Ba3Ca3Al2Ga2N8 (Pnna, orthorhombic), carriers: electrons by ML-HSE06 with spin-orbit coupling where it matters, over all directions => mean electron mass 0.5 m_e